Learned estimates of DFT results for materials that may not exist.

ML-r²SCAN predicts that dirhodium phosphide in contact with gallium arsenide (110) has an interface energy of 1.0 J/m². ML-r2SCAN+rVV10 with HSE06 band edges predicts that antimony(0001) in contact with titanium dioxide (101) (rutile structure) has an electron barrier of 0.5 eV. ML-r²SCAN predicts that amorphous Ta63Hf27Nb10 oxide (remark: a learned potential made the glass) has a static dielectric constant of 19. ML-r2SCAN+rVV10 predicts that Cu₃Au(100) [Pm3̄m]/yttrium nitride (100) [Fm3̄m] (remark: this method failed a lab check) has a work of separation of 1.9 J/m². ML-r2SCAN+rVV10 predicts that C₁₁H₆Br₂FN (Cmm2) has an energy of formation of 0.0 eV per atom. ML-r²SCAN gives ThZrNiGe4Te2 (Cmmm) an estimated band gap of 0.0 eV. ML-r²SCAN gives non-crystalline Zn₀.₄₉Si₀.₂₆W₀.₂₅O₁.₇₆ (remark: a learned potential made the glass) a static dielectric constant of 9. ML-r²SCAN predicts that Cd₂GeSiSb₄ (I4̄) has a mean lattice thermal conductivity with one isotope of each element at 300 K by the Boltzmann equation in r2SCAN of 6 W/(m K).